Crystal, Symmetry, System, Functional, Remark, Result
Ga2Sn2O7, #2, -, "ML-r2SCAN, without spin-orbit coupling, over all directions", -, mean electron effective mass 0.256 m_e
Er3Mg2TaV3O16, #25, substitutional N on the O site, "an ML model of the study of a defect (r2SCAN, against HSE06's band edges)", further charges may be stable, "defect's formation energy in mid-gap, under the growth that favours it 2.06 eV"
LaEu2ScP4, #10, -, ML-HSE06 hybrid DFT, -, estimated band gap 0.00 eV
LuTa3O9, #11, interstitial Mg, "an ML model of the study of a defect (r2SCAN, against HSE06's band edges, with one trapped carrier's self-interaction removed)", further charges may be stable, "defect's formation energy in mid-gap, under the growth that favours it -2.49 eV"
Gd2Zr2O7, Fd-3m, -, "ML-HSE06, on the structure from r2SCAN", -, electronic permittivity 4.17
Rb2BaO2, #14, Ba vacancy, ML-HSE06 hybrid DFT, further charges may be stable, transition level above valence band (+1/0) 0.60 eV
Rb12HfTe3F10, Im-3m, -, ML-HSE06 hybrid DFT, -, estimated band gap 3.53 eV
LaTlO3, #62, "(001) face, from the bulk band edges", ML-r2SCAN meta-GGA, -, ionization energy 5.40 eV
amorphous Sb19Ge81, -, -, ML-r2SCAN+rVV10, a learned potential made the glass, Young's modulus 63 GPa
Ta5Cl6O5F4, #59, -, ML-r2SCAN+rVV10, -, bulk modulus 50.0 GPa
Cs2B48Mo3Ru21, #8, (11-1) face, ML-r2SCAN meta-GGA, -, surface energy 1.72 J/m2
Ba2ZnO2At2, C2/m, -, ML-HSEsol, -, electronic permittivity 4.23
ZnIn2SnO6, P-3m1, at 300 K, ML-r2SCAN meta-GGA, -, isotopically pure lattice thermal conductivity 6.9 W/(m K)
a-Ge26Sb33Se29Te12, -, -, ML-r2SCAN+D3, a learned potential made the glass, formation energy -0.04 eV/atom
Pca21 HfO2(100) on I-42d CaGeN2(001), -, -, ML-r2SCAN+rVV10 with HSE06 band edges, -, valence offset (film less substrate) -1.96 eV
amorphous Ni57Nb43 oxide, -, -, ML-r2SCAN meta-GGA, a learned potential made the glass, static dielectric constant 18.3
ZrScSiNi3, R3, -, ML-r2SCAN meta-GGA, -, plasma frequency 2.47 eV
"In0.625Al0.375As0.9375P0.0625/InAs, pseudomorphic on GaAs(001)", -, -, ML-HSE06 + SOC, this method failed a lab check, electron barrier from the first layer into the second -0.58 eV
I41/amd Mg2NF(101) on R3m InSe(0001), -, -, ML-r2SCAN+rVV10 with HSE06 band edges, -, valence offset (film less substrate) 0.67 eV
Sc3Pt5, #15, -, ML-r2SCAN meta-GGA, -, plasma frequency 3.15 eV
In2SiO5, #2, "neutral In vacancy, In-rich", ML-r2SCAN meta-GGA, -, formation energy 9.08 eV
SrAu5, #191, -, ML-r2SCAN meta-GGA, -, phonon-limited resistivity at 300 K 14.7 μΩ cm
SrZnGa2Si, #157, -, ML-r2SCAN meta-GGA, -, estimated band gap 0.00 eV
ZrW6Y6, Immm, -, ML-r2SCAN meta-GGA, -, estimated band gap 0.00 eV
NiAl2O4, Cm, -, ML-r2SCAN+U, -, hole mass 5.4 m_e
Bi3AlP2O11, #7, -, ML-r2SCAN meta-GGA, -, bulk modulus 73 GPa
TiAl(101)/rutile-structured ZnF2(110) interface, -, -, ML-r2SCAN+rVV10 with HSE06 band edges, -, electron barrier 1.19 eV
Au(111)/rhombohedral oxyfluoride-structured YOF(0001) interface, -, -, ML-r2SCAN+rVV10 with HSE06 band edges, -, electron barrier 4.05 eV
LiCa2SiN3, P21/c, -, ML-r2SCAN meta-GGA, -, estimated band gap 3.17 eV
TiNi2Ga on SiGe(110), -, -, ML-r2SCAN with HSE06 band edges, this method failed a lab check, electron barrier 0.55 eV
Mg3O2Se, #36, -, ML-r2SCAN meta-GGA, -, bulk modulus 85 GPa
IrIn4, #166, -, ML-r2SCAN+rVV10, -, shear modulus 28.2 GPa